compound  symmetry  case  theory  remark  result
InAlP2  R3m  Mn on In's site, in the growth that favours it most  ML-r²SCAN with HSE06 band edges  further charges may be stable  defect formation energy at mid-gap 0.48 eV
Pd3Sn8Ag6CoSr2Ba  #35  -  ML-r2SCAN meta-GGA  -  formation enthalpy -0.37 eV/atom
Cr2MnCa2TeO8  #5  -  ML-r²SCAN+U  -  predicted E_gap 1.64 eV
Ca2AgIO6  #14  -  ML-r2SCAN meta-GGA  -  optical dielectric constant 4.10
Mn3TiCa2Ra3O14  #31  -  ML-HSE06, on the structure from r²SCAN+U  -  optical dielectric constant 4.27
SrSnO3/NaTaO3 heterostructure, strained to SrTiO3 (001)  -  -  an ML model of a dielectric-dependent hybrid with spin–orbit coupling  this method failed a lab check  barrier height for holes going from the first layer to the second layer -0.30 eV
BaCO3  #11  neutral C vacancy, carbon-rich environment  ML-r2SCAN meta-GGA  -  formation enthalpy 6.89 eV
Ag6Te8Pd3  #146  -  ML-r2SCAN meta-GGA  -  bare plasma frequency ω_pl 2.85 eV
Pb(001)/Sr2TiO4(001)  -  -  ML-r²SCAN+rVV10  this method failed a lab check  ideal work of separation 0.50 J m-2
Cs3AsTe3  #15  temperature: 300  ML-r²SCAN+rVV10  -  direction-averaged phonon thermal conductivity of the isotopically pure crystal at 300 K from the Boltzmann transport equation with r2SCAN 0.260 W/m·K
Al2FeTe4  #166  (10-14) surface  ML-r²SCAN+rVV10  -  surface energy σ 0.33 J m-2
amorphous Co77Ta14B9  -  -  ML-r2SCAN meta-GGA  a learned potential made the glass  density (d) 10.53 g/cc